Approximate values: calculated results with some random noise added.

If approximate r2SCAN+rVV10 is used for P63/mmc MoSe2(0001) on P-3m1 HfS2(0001), the resulting ideal work of separation is about 0.8 J m-2.
The entry for HfRh<sub>3</sub> on CdTe(110) (remark: this method failed its lab check) records the approximate r2SCAN with HSE06 band edges n-type SBH as about 0.30 eV.
Q: What is the approximate HSE06 + spin-orbit coupling electron Schottky barrier shift Δφ<sub>Bn</sub> for substitutional P on Si site 1 (4 Si neighbors) in layer 2 of the a-Ti<sub>0.50</sub>(Si,Ge)0.50/Si<sub>0.5</sub>Ge<sub>0.5</sub> contact (sample 3)? A: -0.28 eV.
Note that the approximate r2SCAN+rVV10 ideal work of separation for the Nb(110)/polar orthorhombic hafnia-type HfO<sub>2</sub>(100) interface (remark: this method failed a lab check: a work of adhesion's change between two substrates) is about 1.92 J m-2.
Using approximate r2SCAN with hybrid band edges, we find that the conduction band offset (Ca<sub>2</sub>Ga<sub>2</sub>O<sub>5</sub> relative to Si) for the Si–a-Ca<sub>2</sub>Ga<sub>2</sub>O<sub>5</sub> interface (remark: a learned potential made the glass; this method failed its lab check) is about 1.19 eV.
Approximate r2SCAN metastable charge-state transition level (+2/+3) referenced to the VBM for a vacancy of O next to a vacancy of O in ZrSiO4 (I41/amd): 1.78 eV.
In the case of a solid solution of arsenic in platinum at a temperature of 700 K, the ΔG<sub>seg</sub> at grain boundaries from approximate r2SCAN is about -0.24 eV.
Question: For monolayer WSi2N4 on Nb(100) (remark: the sheet didn't stay whole), what is the unrelaxed interfacial cleavage energy in approximate r2SCAN+rVV10? Answer: 1.36 J m-2.
Estimated E<sub>bind</sub> for V<sub>O</sub><sup>0</sup> + H<sub>i</sub><sup>+1</sup> ⇌ (V<sub>O</sub>–H<sub>i</sub>)<sup>+1</sup> (isolated defects minus complex) for a vacancy–H defect pair (V<sub>O</sub>–H<sub>i</sub>) in hexagonal GeO<sub>2</sub> (approximate HSE06): about -0.19 eV.
Approximate r2SCAN | La migration by the interstitial mechanism in ZrO2 (P21/c, monoclinic, charge +3) | upper bound on the 3D migration barrier | 2.27 eV
In the approximate r2SCAN+rVV10 description of Pm-3m BaMoO3(111) on Cm AlGa3N4(010) [wurtzite (11-20)] (remark: this method failed a lab check: work of separation), the ideal work of separation is about 2.09 J m-2.
With exchange and correlation described by approximate HSE06, the charge-state transition level (0/+2) referenced to the VBM for P on Si's site next to P on Si's site in β-Si3N4 (P63/m) is 2.52 eV.
The approximate HSE06 data give the metastable charge-state transition level (+1/+2) under the CBM for a Mg–Si defect pair (Mg<sub>Si</sub>–Si<sub>C</sub>) in 4H-SiC as 1.9 eV.
We report the approximate r2SCAN+rVV10 ideal work of separation for the TbMg(110) [Pm-3m]/Sr<sub>2</sub>SnS<sub>4</sub>(100) [Ama2] interface (remark: this method failed a lab check: work of separation) as 2.40 J m-2.
Method: approximate r2SCAN; property: E<sub>seg</sub> (from bulk Si); structure: Sn_Ge or Sn_Si at the Ge/Si(001) interface (1.69×10¹⁴ per cm²); value: about -0.05 eV.
If you need the E<sub>bind</sub> for neutral pair from neutral constituents (isolated defects minus complex) for a Mo–Si defect pair (Mo<sub>In</sub>–Si<sub>In</sub>) in cubic In<sub>2</sub>O<sub>3</sub>, approximate HSE06 gives about 0.44 eV.
The band offset VBM(In<sub>0.25</sub>Al<sub>0.75</sub>As) − VBM(In<sub>0.875</sub>Al<sub>0.125</sub>P) obtained with approximate HSE06 + spin-orbit coupling for the junction between In<sub>0.25</sub>Al<sub>0.75</sub>As and In<sub>0.875</sub>Al<sub>0.125</sub>P on a (001) GaAs<sub>0.875</sub>Sb<sub>0.125</sub> substrate is about 0.35 eV.
